A neutral La vacancy in La2O3 (space group Pnma) (La-rich) was studied in ML-DFT-r2SCAN, where its formation enthalpy equals 11.63 eV.
Va_V[0] in GeV4Se8 (space group Imm2) (at the V-rich extreme) was studied in ML-r2SCAN+rVV10, where its formation enthalpy equals 3.13 eV.